Estimates for ideal, clean interfaces

According to estimated r2SCAN+rVV10, ScNi$_{2}$(110) on top of CoSi$_{2}$(110) has a work of separation of 4.09 J/m². At the estimated r2SCAN+rVV10 level, Pnnm CaBr2(100) on F-43m LuNiSb(100) shows a work of separation of 0.9 J/m². According to estimated r2SCAN+rVV10, GaAs(110) on top of AlInAs$_{2}$(112) [zincblende (110)] has a work of separation of 1.66 J/m². At the estimated r2SCAN+rVV10 level, HfSiS(001) on top of ScNi$_{2}$(100) shows a work of separation of 2.1 J/m².